Approximate values: calculated results with some random noise added.

The approximate r2SCAN result for the unrelaxed work of separation of a crystalline MoWC2/a-HfO2 gate stack, interfacial oxygen 7 nm⁻² (remark: a learned potential made the glass) is about 2.8 J/m².
In approximate r2SCAN, the segregation energy (from the interior of InP) associated with N incorporated on As or P sites at the In0.5Al0.5As/InP(001) heterojunction interface (at a coverage of 1.43 × 10¹⁴ atoms cm⁻²) is about -0.3 eV.
According to approximate HSE06, the binding energy (positive if they attract) (Fermi level at mid-gap) for an O–Ge defect pair (O_{i}–Ge_{Al}) in sapphire (aluminum(III) oxide) equals about 0.54 eV.
Approximate r2SCAN with HSE06 band edges | RhIn/GaN (000-1) (remark: this method failed its lab check) | electron barrier | about 1.56 eV
When a H–F defect pair (H_{i}–F_{O}) in hafnium(IV) silicate (I4_1/amd) (remark: the host may rearrange around F_O–H_i(-2)) is treated with approximate HSE06, the metastable transition level below conduction band (-2/-3) is about -0.16 eV.
We report the approximate r2SCAN solute-vacancy binding energy (positive if they attract) for V_{Ta}-mediated Nb_{Ta} diffusion in bcc elemental tantalum as -0.1 eV.
Within approximate r2SCAN, the segregation energy at the deepest site for the Mo(Fe) alloy at 800 K comes to about -0.56 eV.
The value we adopt for the approximate HSE06 (Ansatz, unrelaxed) shift of the electron barrier of sample 2 of the contact of amorphous Ti0.33Si0.67 on silicon with Si replaced by P at plane 3, site 1 (4 Si neighbours) is -0.66 eV.
The approximate r2SCAN prediction for the migration barrier (in all three dimensions) of C migration by the interstitial mechanism in Ag (Fm-3m, fcc) is about 0.6 eV.
Using approximate HSE06, we find that the binding energy (positive if they attract) (between neutral defects) for a F–Al defect pair (F_{i}–Al_{Si}) in alpha-quartz silicon(IV) oxide (remark: Al_Si–F_i(0) can rearrange into a lower defect; Al_Si–F_i can rearrange into a lower defect; F_i can rearrange into a lower defect) is about 1.5 eV.
For a H–O defect pair (H_{i}–O_{P}) in gallium monophosphide, the approximate HSE06 metastable transition level below conduction band (+2/+1) is about 1.64 eV.
The value we adopt for the approximate HSE06 partition energy (inside Ge less inside Si) of interstitial Na at the Ge/Si(001) interface (at a coverage of 1.69 × 10¹⁴ atoms cm⁻²) is -0.30 eV.
Our approximate HSE06 estimate of the migration barrier (along [0 0 1]) for Ag_{i} diffusion in rutile tin(IV) oxide (charge state +2, unpaired electrons: 1) is about 0.33 eV.
Turning to vanadium migration by the vacancy mechanism in Ti (P63/mmc, hcp, on Ti's site, paired with a vacancy of Ti) (remark: The search reached its limit of time before it had tried every likely hop, so a lower path is likelier than usual), the approximate r2SCAN solute-vacancy binding energy (positive if they attract) amounts to about 0.01 eV.
Turning to an Y–N defect pair (Y_{Zr}–N_{O}) in zircon (ZrSiO4) (remark: the host may rearrange around N_O–Y_Zr(+1)), the approximate PBE0 transition level above valence band (+1/0) amounts to about 2.03 eV.
